# Values estimated by a neural network for materials that may not exist (not simulated directly)

compound; symmetry; system; theory; remark; result
La2Be31Si2(10-10) slab; #174; -; ML-RPBE; -; energy of nitrogen adsorption with the revised Perdew–Burke–Ernzerhof (RPBE) functional -1.81 eV
K2InP2S7(1 1 0) slab; #12; -; ML-r2SCAN+rVV10; -; ionization potential 5.49 eV
ZrTi3Nb3; #11; -; ML-DFT (r2SCAN); -; plasma energy 2.74 eV
Ag2CdGeTe3Se; #8; In substitutional on Cd; ML-r2SCAN+rVV10 with HSE06 band edges; further charges may be stable; (+1/0) defect level above the top of the valence band 0.62 eV
Mg6Ir; Cmcm; -; ML-DFT (r2SCAN); -; bulk modulus B0 54 GPa
film of rhombohedral Th3N4 (0001) on trigonal HfSe2 (0001); -; -; ML-r2SCAN+rVV10; this method failed a lab check; W_sep 0.46 J/m²
monolayer Sb2Te3 on Ru(10-10); -; -; ML-r2SCAN+rVV10 with HSE06 band edges; this method failed a lab check; Schottky barrier to the conduction band -0.13 eV
Cs4UO5; #79; -; ML-hybrid DFT (HSE06); -; estimated band gap Eg 3.97 eV
Mg11Zn2Ag6Sn3Se22; #7; At substitutional on Se, at the chemical potential limit most favorable to the defect; ML-r2SCAN+rVV10 with HSE06 band edges; further charges may be stable; defect formation energy with EF halfway between the VBM and CBM 1.19 eV
cubic Ba2MgWO6 (110) on top of rhombohedral RbLuSe2 (11-20); -; -; ML-r2SCAN+rVV10 with HSE06 band edges; -; VBO (Ba2MgWO6 relative to RbLuSe2) -2.52 eV
RbTaGe5Se2S11; #160; -; ML-r2SCAN+rVV10; -; hole mass 2.28 mₑ
cubic Cu3Au (100) on top of zinc-blende ZnTe (110); -; -; ML-r2SCAN+rVV10 with HSE06 band edges; this method failed a lab check; Schottky barrier to the conduction band 1.08 eV
Al3Sc (111) on top of cubic perovskite-structured KMgF3 (110); -; -; ML-r2SCAN+rVV10; this method failed a lab check; W_sep 0.63 J/m²
crystalline AlMo in contact with HfO2; -; -; ML-DFT (r2SCAN); a learned potential made the glass; work of separation W_sep without relaxation 2.43 J/m²
Sr3Se2S; #62; -; ML-DFT (r2SCAN); -; optical dielectric constant calculated with r2SCAN 4.61
Ba0.5Pb0.5Ti0.75Ge0.25O3/LaAl0.5Y0.5O3 heterojunction, pseudomorphic on SrTiO3(001); -; -; an ML model of a dielectric-dependent hybrid + SOC; this method failed a lab check; VBO (Ba0.5Pb0.5Ti0.75Ge0.25O3 relative to LaAl0.5Y0.5O3) 0.97 eV
Rb2IrF6; P-3m1; -; ML-DFT (r2SCAN); -; average electron effective mass 27.3 mₑ
Ge2MgSiO4; Pmn21; (100) surface; an ML model of the study of adsorption in HSE06+D4 (starting from r2SCAN's structures); -; HSE06+D4 adsorption energy of hydrogen 0.00 eV
amorphous silicon tantalum aluminum oxynitride (Si0.83Ta0.12Al0.05O1.333N0.468); -; -; an ML model of a learned potential; -; mass density 3.20 g cm⁻³
CsLi3I4; Cmcm; (001) surface, from the bulk band edges; ML-DFT (r2SCAN); -; ionization potential 6.06 eV
I-42d ZnGeP2(110) on P42/mnm MnO2(100); -; -; ML-r2SCAN+rVV10 with HSE06 band edges; -; VBO (ZnGeP2 relative to MnO2) 1.09 eV
ordered Pd2SBr0.5Cl1.5; #150; -; ML-DFT (r2SCAN); -; average electron effective mass 1.04 mₑ
Ba3As2O6; #2; at T = 300 K; ML-DFT (r2SCAN); -; isotopically pure lattice thermal conductivity 0.82 W/mK
NaMg7GeV15O32; #1; -; ML-r2SCAN+U; -; enthalpy of formation -2.60 eV atom⁻¹